formula, symmetry, method, result
orthorhombic BaGe2O2N2, #36, ML-r2SCAN, electronic permittivity 3.92
K2NiF4-type FeK2F4, -, ML-HSE06, electronic permittivity 2.04
Li3CuAl2O4F2, P63/mmc, ML-r2SCAN and HSE06, electronic permittivity 3.01
monoclinic Mn3VK4O16, #6, ML-r2SCAN+U and HSE06, electronic permittivity 2.84
SiN3, P63mc, ML-r2SCAN, electronic permittivity 3.73
orthorhombic ZrY2O5, #63, ML-HSE06, electronic permittivity 3.44
Pt4SeS3, P3, ML-HSE06, electronic permittivity 13.1
orthorhombic Mo4TaCs5As2O21, #21, ML-HSE06, electronic permittivity 3.01
tetragonal Zn3Ag2SiAs4, #88, ML-r2SCAN, electronic permittivity by r2SCAN 16.5
orthorhombic Mo3InYN8, #33, ML-r2SCAN, electronic permittivity by r2SCAN 8.5
LiTl2MgCl5, Cmc21, ML-r2SCAN, electronic permittivity by r2SCAN 3.55
LiClO3, I-4m2, ML-HSE06, electronic permittivity 2.37